Learned estimates of DFT results for possibly hypothetical materials (not first-principles results):

[ML-RPBE] GdGa2 (P6/mmm), (10-12) surface: adsorption energy of OH calculated with the RPBE functional = -1.50 eV
[ML-RPBE] NiRhZn₂(1 1 0) slab (Fm-3m): carbon adsorption energy calculated with the RPBE functional = 2.35 eV
[ML-RPBE] CoHf₂N₃(10-12) slab (P-3m1): oxygen adsorption energy calculated with the RPBE functional = -0.64 eV
[ML-RPBE] Sr₃Ge₂O₇(0 0 1) slab (I4/mmm): sulfur adsorption energy calculated with the RPBE functional = 0.80 eV
[an ML model of the study of adsorption in HSE06 (starting from r²SCAN+rVV10's structures)] BiScS3 (Pnma), (001) surface: H₂O adsorption energy (HSE06) = -0.51 eV
[ML-DFT-r2SCAN] ordered Zr₀.₂₅Ti₀.₇₅O(1 1 1) slab (Pm-3m): Cl adsorption energy (r2SCAN) = -2.77 eV
[ML-DFT-r2SCAN] SrZrGa5Ag4 (P63/mmc), (10-10) surface: O adsorption energy (r2SCAN) = -1.70 eV
[an ML model of the study of adsorption in HSE06+D4 (starting from r²SCAN's structures)] Sr₅Co₆O₁₄(1 1 1) slab (P2₁/c): adsorption energy E_ads of CO calculated using HSE06 with the D4 dispersion correction = -1.12 eV
[ML-RPBE] Zr₆TlInN₈(1 0 0) slab (Pm-3m): nitrogen adsorption energy calculated with the RPBE functional = 0.74 eV
[ML-DFT-r2SCAN] Ca2AlSi2 (Immm), (101) surface: COOH adsorption energy (r2SCAN) = -2.07 eV
[an ML model of the study of adsorption in HSE06+D4 (starting from r²SCAN+rVV10's structures)] MgCo₃Si₈Ni₅(1 0 5) slab (Immm): E_ads(S) from HSE06+D4 = -1.77 eV
[ML-RPBE] Ta₁₁Pt₄(1 1 1) slab (P4₂/mnm): hydrogen adsorption energy calculated with the RPBE functional = -0.91 eV
[an ML model of the study of adsorption in HSE06 (starting from r²SCAN's structures)] W2N (Pbcn), (111) surface: H adsorption energy (HSE06) = -1.10 eV
[ML-RPBE] MoTe (Pnma), (210) surface: oxygen adsorption energy calculated with the RPBE functional = 0.45 eV
[ML-BEEF-vdW, on RPBE's structures] Zr₃Ru₂Cd(0 0 1) slab (P4/mmm): O adsorption energy (BEEF-vdW) = -2.58 eV
[ML-RPBE] Ag₂Be₂SnS₅(1 0 1) slab (P2/m): adsorption energy of OH calculated with the RPBE functional = 0.31 eV
[an ML model of the study of adsorption in HSE06+D4 (starting from r²SCAN+rVV10's structures)] Ti6VGa5 (P2/m), (001) surface: E_ads(S) from HSE06+D4 = -3.03 eV
[ML-RPBE] BeZnTe₄(1 1 0) slab (P4₃): hydrogen adsorption energy calculated with the RPBE functional = 0.62 eV
[an ML model of the study of adsorption in HSE06 (starting from r²SCAN's structures)] Pb₂TiO₆(0 1 0) slab (Pbcn): H adsorption energy (HSE06) = -2.12 eV
[ML-RPBE] Na₂Li₂Hf₂Cu₃F(1 1 0) slab (P4mm): hydrogen adsorption energy calculated with the RPBE functional = -0.53 eV
[an ML model of the study of adsorption in HSE06+D4 (starting from r²SCAN's structures)] In3GaO6 (R-3), (01-12) surface: E_ads(S) from HSE06+D4 = 0.32 eV
[ML-RPBE] Ti₄Al(0 0 1) slab (Fmmm): oxygen adsorption energy calculated with the RPBE functional = -3.02 eV
[an ML model of the study of adsorption in HSE06+D4 (starting from r²SCAN's structures)] Ba₂Au₅Ge(1 0 0) slab (Imm2): E_ads(N) from HSE06+D4 = 0.87 eV
[ML-RPBE] Mn₃IrSi(2 1 0) slab (P2₁3): nitrogen adsorption energy calculated with the RPBE functional = -0.86 eV
[ML-DFT-r2SCAN] Nb2VMo2As3 (P2/m), (10-1) surface: O adsorption energy (r2SCAN) = -1.42 eV
[an ML model of the study of adsorption in HSE06 (starting from r²SCAN+rVV10's structures)] InAuAs2 (I-42d), (110) surface: NH₃ adsorption energy (HSE06) = -0.74 eV
[ML-RPBE] LaLiCu₂(1 0 0) slab (I4₁/acd): hydrogen adsorption energy calculated with the RPBE functional = -0.58 eV
[an ML model of the study of adsorption in HSE06+D4 (starting from r²SCAN+rVV10's structures)] Y₂BiInS₆(0 5 1) slab (C2): adsorption energy E_ads of CO calculated using HSE06 with the D4 dispersion correction = -0.65 eV
[an ML model of the study of adsorption in HSE06+D4 (starting from r²SCAN+rVV10's structures)] CdSnBi₂(1 1 0) slab (Fm-3m): E_ads(S) from HSE06+D4 = -0.28 eV
[ML-RPBE] Ba₁₂Mg₂HfAs₈Se₄(1 0 0) slab (P2): adsorption energy of CH₃ calculated with the RPBE functional = 1.13 eV
[ML-RPBE] Ta₅Si₃N(10-10) slab (P6₃/mcm): carbon adsorption energy calculated with the RPBE functional = 1.74 eV
[ML-DFT-r2SCAN] Ba₂Au₃(0 1 0) slab (Cmcm): H adsorption energy (r2SCAN) = -0.19 eV